Properties predicted by machine learning for known or invented materials (not calculations).

[ML-r²SCAN] Sc3B3C2O5 (space group No. 194): 33 component of the elastic stiffness tensor in Voigt notation = 256 GPa